Values estimated by a neural network for known or invented materials (not calculations):

According to ML-r²SCAN+rVV10, amorphous Hf37Al31Cu19Si13 oxide (remark: a learned potential made the glass) has an elastic modulus of 126 GPa.